Machine-learning estimates, not calculations

Si, N_Si-Siᵢ complex
functional: surrogate hybrid DFT (HSE06)
Eb ((N_Si-Siᵢ) (q = +1) from N_Si (q = 0) + Siᵢ (q = +1), positive if bound): 3.59 eV

InP, Mg_In-Liᵢ complex
functional: ML-estimated hybrid DFT (HSE06)
Eb (neutral pair from neutral constituents, positive if bound): 1.73 eV

beta-Si3N4 (P63/m), Ge on Si's site next to N on Si's site
functional: estimated hybrid DFT (HSE06)
Eb ((Ge_Si-N_Si) (q = 0) from Ge_Si (q = 0) + N_Si (q = 0), positive if bound): 0.23 eV

bixbyite In2O3 (Ia-3), As on In's site next to interstitial C
functional: ML-estimated hybrid DFT (HSE06)
Eb ((As_In-Cᵢ) (q = +6) from As_In (q = +2) + Cᵢ (q = +4), positive if bound): -1.92 eV

rutile SnO2 (P42/mnm), Ag on Sn's site next to Lu on Sn's site
functional: ML-estimated hybrid DFT (HSE06)
Eb (Fermi energy at mid-gap, positive if bound): 0.24 eV

GaN, Si_N-Sr_Ga complex
functional: estimated hybrid DFT (HSE06)
Eb ((Si_N-Sr_Ga) (q = +2) from Si_N (q = +1) + Sr_Ga (q = +1), positive if bound): 2.61 eV

c-BN, S_N-Ta_B complex
functional: estimated hybrid DFT (HSE06)
Eb ((S_N-Ta_B) (q = +1) from S_N (q = +1) + Ta_B (q = 0), positive if bound): 0.4 eV

alpha-Al2O3 (R-3c), Sn on Al's site next to interstitial Cu
functional: ML-hybrid DFT (HSE06)
Eb (Fermi energy at the conduction band edge, positive if bound): 0.82 eV